Machine-learning estimates for materials that may not exist (not calculations).

- nickel hafnium tin sulfide NiHfSnS3 (space group Cmcm), (112) face, from the bulk band edges: ML-HSE06 ionization energy 5.09 eV
- Si10H8N2P2 (space group P21/c): ML-r2SCAN+rVV10 hole effective mass 1.30 m_0
- cesium sodium tungsten sulfide CsNaWS4 (space group P21/m): ML-r2SCAN+rVV10 conduction-band effective mass 1.52 m_0
- Ca2Mg4Cr3W3O24 (space group I-4): ML-HSE06 predicted energy gap 3.85 eV
- ordered Hg0.75Cd0.25Se (space group Pmn21), interstitial Cu (Cu_i): an ML model of the study of a defect (r2SCAN, against HSE06's band edges) (remark: further charges may be stable) defect formation energy at mid-gap under the most favorable growth conditions 0.04 eV
- tantalum cobalt silicide Ta3Co2Si (space group Fd-3m), (311) face: ML-r2SCAN electron work function 4.22 eV
- La(HSeO3)(SeO3) (space group Cc), O monovacancy (V_O): ML-r2SCAN+rVV10 with HSE06 band edges (remark: further charges may be stable) (0/+) charge transition level above the VBM 2.21 eV
- Zr-Rh-Pd compound Zr5Rh4Pd (space group P4/mmm), (102) face: ML-r2SCAN electron work function 3.81 eV